1. D8m W5Si3 (100)/TiSi2 (010) [Fddd] interface, lattice match 4: ML-r2SCAN+rVV10 (remark: this method failed a lab check) work of separation 3.08 J/m²
2. CdZnTe2 (R3m), Li on Zn's site: ML-r2SCAN+rVV10 with HSE06 band edges (remark: further charges may be stable) transition level above valence band (0/-1) 0.05 eV
3. (121) Co2OF3 surface (Imma, No. 74): ML-r2SCAN+U ionization potential 6.68 eV
4. amorphous Y57Si30Sr13 oxynitride with 35% N: ML-hybrid DFT (HSE06) (remark: a learned potential made the glass) predicted gap with tail states 3.73 eV
5. VSr2ScO6 (vanadium strontium scandium oxide) (Cc, No. 9): ML-hybrid DFT (HSE06) electronic permittivity 4.67
6. Cd2ZnO3 (cadmium zinc oxide) (Imm2, No. 44), bromine atom occupying an oxygen lattice site: ML-hybrid DFT (HSE06) (remark: further charges may be stable) transition level above valence band (+1/0) 1.22 eV
7. ordered FeGa0.5Al0.5 (Fm-3m, No. 225): ML-DFT (r2SCAN) plasma frequency 3.95 eV
8. TiSb on a Ge (111) substrate: ML-r2SCAN with HSE06 band edges (remark: this method failed a lab check) electron barrier 0.49 eV
9. 1L SnSe2/TiN (100): ML-r2SCAN+rVV10 unrelaxed work of separation 1.16 J/m²
10. amorphous SiAlON (21 at.% Si, 17.2 at.% Al, 50.1 at.% O and 11.8 at.% N): ML-DFT (r2SCAN) (remark: a learned potential made the glass) formation energy -2.58 eV/atom
11. Ca10Y5Ni6AgO2 (P4mm, No. 99): ML-r2SCAN, quasi-harmonic to first order mean linear thermal expansion at 300 K by r2SCAN 14.8 10⁻⁶/K
12. AgCd2InSe4 (silver cadmium indium selenide) (Cm, No. 8), indium-on-cadmium antisite: ML-hybrid DFT (HSE06) (remark: further charges may be stable) transition level above valence band (+1/0) 0.68 eV
13. amorphous In43Si32Ga25 oxide: ML-DFT (r2SCAN) (remark: a learned potential made the glass) static dielectric constant 10.4
14. a-SiO2/a-HfO2 interface with Ag–Sc oxide interlayer (cation ratio 75:25): ML-DFT (r2SCAN) (remark: a learned potential made the glass; this method failed a lab check; the HfO2 is largely crystalline) threshold shift -0.853 V
15. RuAl on AlN(000-1): ML-DFT (r2SCAN) interface energy 2.61 J/m²
16. Na2Zn2Si5O13 (C2/m, No. 12), temperature: 300: ML-DFT (r2SCAN) mean lattice thermal conductivity with one isotope of each element at 300 K by the Boltzmann equation in r2SCAN 1.61 W/(m K)